Properties predicted by machine learning for possibly hypothetical materials (not simulated directly).

1. RbNaS (P4/nmm, no. 129), Rb-on-Na antisite: ML-r2SCAN+rVV10 with HSE06 band edges (remark: further charges may be stable) transition level above valence band (+1/0) 0.4 eV